- trigonal Pr2O2Se(0001) contacted by hexagonal Co(0001): ML-r2SCAN+rVV10 with HSE06 band edges (remark: this method failed a lab check; 4f levels left out) n-SBH 1.2 eV
- C6H4CsNO3 (P2_1/c), substitutional F impurity at the O site: ML-r2SCAN+rVV10 with HSE06 band edges (remark: further charges may be stable) ε(0/+1) − E_v 1.8 eV
- Ag on 4H-SiC(000-1): ML-r2SCAN areal energy density of the interface 2.1 J/m2
- AlCoVLi (F-43m): ML-r2SCAN incompressibility 147 GPa
- MnCoSr2Si2O10 (P2_1/c): ML-r2SCAN hole effective mass 6 mₑ
- Zn4La5Ge (P4/mmm): ML-r2SCAN plasma energy 3.2 eV
- Gd2Ba9S12 (C2/m): ML-HSE06 estimated bandgap 3.0 eV
- GaHg2NaS4 (I-42m), substitutional Sc impurity at the Hg site: ML-HSE06 (remark: further charges may be stable) ε(0/+1) − E_v 1.7 eV
- C14H19N3 (P21): ML-HSE06 estimated bandgap 4.2 eV
- RbCrMo2O8 (P2/m): ML-r2SCAN+U effective mass of electrons 4 mₑ
- Ga4Pr12K6Br27O12 (Pm): ML-r2SCAN+rVV10 hole effective mass 12 mₑ
- La2Mg3Zn (R-3m), neutral Mg vacancy, Mg-rich: ML-r2SCAN ΔE_f 1.2 eV
- crystalline Ir3Al on top of a-HfSiO4: ML-r2SCAN (remark: a learned potential made the glass; this method failed a lab check) gate electrode EWF 5.0 eV
- YSbS3 (R3m): ML-r2SCAN+rVV10 static dielectric constant ε_0 37
- InxGa1−xAs (x = 0.8125)/In0.25Al0.75As0.8125Sb0.1875 heterostructure, coherently strained to (001)-oriented InP: ML-HSE06 + SOC (remark: this method failed a lab check) conduction band offset of the second layer with respect to the first layer 1.0 eV
- IrNi3Ca2Ge4 (P-4m2): ML-r2SCAN estimated bandgap 0.0 eV